Estimated by a model fitted to DFT

MoTe2(001) (P21/m) on LuNbO4(22-1) (C2/c) was studied in surrogate r2SCAN+rVV10 (remark: this method failed a lab check: work of separation), where its work of separation equals 0.42 J m-2.

In(101) in contact with BeAl2O4(100) was studied in surrogate r2SCAN+rVV10 (remark: this method failed a lab check: a work of adhesion's change between two substrates), where its work of separation equals 1.12 J m-2.